compound  space group  system  theory  remark  result
Pm-3m YB6(111) on Pn-3m Cu2O(110), fit 2  -  -  ML-r2SCAN+rVV10  this method failed a lab check  work of separation 1.7 J/m²
CuGa5S8  P-42m  -  ML-r2SCAN  -  static dielectric constant 9
Ga8Co  I4/mmm  (110) slab  ML-r2SCAN  -  work function 4.3 eV
Sr3P4(110) (Fdd2)/cadmium selenide (0001)A (P6_3mc) heterointerface  -  -  ML-r2SCAN+rVV10 with HSE06 band edges  -  valence offset (film less substrate) 0.8 eV
Tl5PS  P2_1/m  -  ML-r2SCAN+rVV10  -  plasma frequency 1.5 eV
Cs6Na2Sn4Te11S  Aea2  -  ML-r2SCAN+rVV10  -  hole mass 2.5 m_e
gallium antimonide (110) (F-43m)/lutetium oxide (100) (Ia-3)  -  -  ML-r2SCAN+rVV10  this method failed a lab check  work of separation 1.0 J/m²
film of Nb2B3(010) (Cmcm) on BaCu2O2(112) (I4_1/amd)  -  -  ML-r2SCAN+rVV10 with HSE06 band edges  this method failed a lab check  electron barrier 0.5 eV